Machine-learning estimates for materials that may not exist (not simulated directly)

Pt$_3$Sn (111) coating on YF$_3$ (001) by ML-r²SCAN+rVV10 with HSE06 band edges → E$_c$ − E$_F$ at the interface 4.96 eV
Fe (110) coating on LiF (001) by ML-r²SCAN+rVV10 with HSE06 band edges → E$_c$ − E$_F$ at the interface 5.75 eV
Sb(0001) on Zr-ended SrZrO3(101) (orthorhombic perovskite structure) by ML-r²SCAN+rVV10 with HSE06 band edges → E$_c$ − E$_F$ at the interface 2.84 eV
Cr (110) coating on ZnF$_2$ (100) by ML-r²SCAN+rVV10 with HSE06 band edges → E$_c$ − E$_F$ at the interface 1.39 eV
W(110) on SnO2(100) (rutile structure) by ML-r²SCAN+rVV10 with HSE06 band edges → E$_c$ − E$_F$ at the interface -0.46 eV
Pd(111) on Li3PO4(110) (lithiophosphate structure) by ML-r²SCAN+rVV10 with HSE06 band edges → E$_c$ − E$_F$ at the interface 5.18 eV
Sn (100) coating on BaO (001) by ML-r²SCAN+rVV10 with HSE06 band edges → E$_c$ − E$_F$ at the interface 0.98 eV
Ni (111) coating on SrF$_2$ (110) by ML-r²SCAN+rVV10 with HSE06 band edges → E$_c$ − E$_F$ at the interface 3.96 eV